W6ZnMg2O18 (F-43m, No. 216) by ML-r²SCAN+U (remark: without LO-TO splitting) -> ω_max(Γ) 911 cm^-1
VCrMn2 (P4/mmm) by ML-r2SCAN meta-GGA (remark: without LO-TO splitting) -> ω_max(Γ) 283 cm^-1
Be2ZrMgSr2Se7 (P-1, No. 2) by ML-r²SCAN+rVV10 (remark: without LO-TO splitting) -> ω_max(Γ) 529 cm^-1
PdMnBr2Cl2 (Pmm2, No. 25) by ML-r²SCAN+rVV10 (remark: without LO-TO splitting) -> ω_max(Γ) 300 cm^-1
CuBrO4H (Pnma, No. 62) by ML-r²SCAN+rVV10 (remark: without LO-TO splitting) -> ω_max(Γ) 3690 cm^-1
PbCaO3 (R-3, No. 148) by ML-r2SCAN meta-GGA (remark: without LO-TO splitting) -> ω_max(Γ) 558 cm^-1
Sr2Fe2O5 (Pbca) by ML-HSE06 hybrid DFT (remark: without LO-TO splitting) -> ω_max(Γ) 750 cm^-1
SnNb2SrP2O13 (R3m, No. 160) by ML-r2SCAN meta-GGA (remark: without LO-TO splitting) -> ω_max(Γ) 1139 cm^-1
BaPdIrO6 (P312) by ML-r2SCAN meta-GGA (remark: without LO-TO splitting) -> ω_max(Γ) 679 cm^-1
Zn2BO3Br (P321, No. 150) by ML-r2SCAN meta-GGA (remark: without LO-TO splitting) -> ω_max(Γ) 1345 cm^-1
C4H6AgN3O3S (P-1, No. 2) by ML-r²SCAN+rVV10 (remark: without LO-TO splitting) -> ω_max(Γ) 3528 cm^-1
NiKS2 (C2/c, No. 15) by ML-r2SCAN meta-GGA (remark: without LO-TO splitting) -> ω_max(Γ) 405 cm^-1
Bi2Ti3O9 (P63/m) by ML-r2SCAN meta-GGA (remark: without LO-TO splitting) -> ω_max(Γ) 897 cm^-1
Na2MoO4 (Fddd) by ML-r2SCAN meta-GGA (remark: without LO-TO splitting) -> ω_max(Γ) 923 cm^-1
K10Fe7IrO18 (F-43m) by ML-r2SCAN meta-GGA (remark: without LO-TO splitting) -> ω_max(Γ) 785 cm^-1
VYBa2O6 (Fm-3m, No. 225) by ML-r2SCAN meta-GGA (remark: without LO-TO splitting) -> ω_max(Γ) 765 cm^-1
Bi2KRb5 (P-6m2, No. 187) by ML-r²SCANh (remark: without LO-TO splitting) -> ω_max(Γ) 123 cm^-1
Mg2ZnCrN4 (I-42m) by ML-r2SCAN meta-GGA (remark: without LO-TO splitting) -> ω_max(Γ) 843 cm^-1
NaCd8Ga4Ag3Se16 (I-42m) by ML-r2SCAN meta-GGA (remark: without LO-TO splitting) -> ω_max(Γ) 254 cm^-1
Dy3Sm3Na2Ge2Se14 (P21/m, No. 11) by ML-r2SCAN meta-GGA (remark: without LO-TO splitting) -> ω_max(Γ) 296 cm^-1
Sr3FeO6 (Cmc21) by ML-r2SCAN meta-GGA (remark: without LO-TO splitting) -> ω_max(Γ) 793 cm^-1
MoCs2O4 (Pnma, No. 62) by ML-r2SCAN meta-GGA (remark: without LO-TO splitting) -> ω_max(Γ) 914 cm^-1
Ru3Ag4Ca3Na2F24 (P2/m, No. 10) by ML-r2SCAN meta-GGA (remark: without LO-TO splitting) -> ω_max(Γ) 605 cm^-1
Pd7Mo8Nb7RbO44 (P-1, No. 2) by ML-r²SCAN+U (remark: without LO-TO splitting) -> ω_max(Γ) 919 cm^-1
AsTeI (P3m1, No. 156) by ML-r²SCAN+rVV10 (remark: without LO-TO splitting) -> ω_max(Γ) 209 cm^-1
Nb2Te4O13 (P-1, No. 2) by ML-r²SCAN+U (remark: without LO-TO splitting) -> ω_max(Γ) 918 cm^-1
Zr5B2Te (I4/mcm, No. 140) by ML-r2SCAN meta-GGA (remark: without LO-TO splitting) -> ω_max(Γ) 492 cm^-1
BiHgSrNa (P4/nmm, No. 129) by ML-r²SCAN+rVV10 (remark: without LO-TO splitting) -> ω_max(Γ) 150 cm^-1
HfLa3As5 (P63/mcm, No. 193) by ML-r²SCAN+rVV10 (remark: without LO-TO splitting) -> ω_max(Γ) 226 cm^-1
GaK3F6 (P21/c, No. 14) by ML-PBEsol+U (remark: without LO-TO splitting) -> ω_max(Γ) 510 cm^-1
Sb (R-3m) by ML-r²SCAN+rVV10 (remark: without LO-TO splitting) -> ω_max(Γ) 159 cm^-1
NiGaIn2P4 (I-42m) by ML-HSE06+D3 (remark: without LO-TO splitting) -> ω_max(Γ) 386 cm^-1